Learned estimates of DFT results for possibly hypothetical materials:

BiSb3S6 (R-3m) by ML-r2SCAN+rVV10 and r2SCAN -> hole polaron mass 0.92 m_e
SbInSn2Te5 (P1) by ML-r2SCAN+SOC -> conduction spin splitting coefficient α 0.7941 eV Å